# A fitted model's guesses for known or invented materials (not first-principles results)

Calculations on rhombohedral Au2 Ca15 Pd1 Te12 (space group R3m, #160) with ML-r2SCAN+rVV10 yield a longitudinal sound speed of 3.79 km/s. With ML-DFT (r2SCAN), we obtain for tetragonal H9 Pt2 Zn5 (space group I4/mcm, #140) a longitudinal sound speed of 3.78 km/s. Calculations on hexagonal Co5 Mn1 Rh21 Sc13 (space group P63/mmc, #194) with ML-DFT (r2SCAN) yield a longitudinal sound speed of 5.48 km/s. Calculations on trigonal Ga2 N2 Nb3 Zr1 (space group P3m1, #156) with ML-DFT (r2SCAN) yield a longitudinal sound speed of 6.41 km/s.